Output of a DFT surrogate (not simulated directly)

ML-DFT-r2SCAN run on SrSn2B2O8 (No. 2) finished: static dielectric constant ε_0 = 11
ML-DFT-r2SCAN run on SrZnCr2O8 (No. 148) finished: static dielectric constant ε_0 = 12